According to ML-r2SCAN, quasi-harmonic to first order, FeC (space group Pnma) has a mean linear thermal expansion coefficient at room temperature from r2SCAN of 7.3 ×10⁻⁶ K⁻¹.
At the ML-r2SCAN meta-GGA level, Tb₂Cr₃Sb₂W₇ (space group F4̄3m) (remark: 4f levels left out) shows a predicted electronic band gap of 0.00 eV.
At the ML-r2SCAN with HSE06's shift level, amorphous Sn72Zn14Ni14 oxide (remark: a learned potential made the glass; this method failed a lab check) shows a predicted Tauc gap energy E_T of 2.22 eV.
According to ML-HSE06 hybrid DFT, Nd₆Sn₃Te₃SeS₅ (space group R3m) (remark: 4f levels left out) has a predicted electronic band gap of 0.21 eV.
According to ML-r2SCAN meta-GGA, the (100) surface of Sr2CaF6 (space group Cmce) (from the bulk band edges) has an ionisation energy of 8.38 eV.
At the ML-HSE06 hybrid DFT level, Na6CdCl8 (space group Fm-3m) shows a high-frequency dielectric constant of 2.46.
At the ML-r2SCAN+rVV10 level, a film of cubic ZnS(111)A on CeO₂(111) (remark: this method failed a lab check) shows a work of separation of 0.97 J/m^2.
At the ML-r2SCAN meta-GGA level, CaSiN₂ (space group P2₁/c) shows an incompressibility of 120 GPa.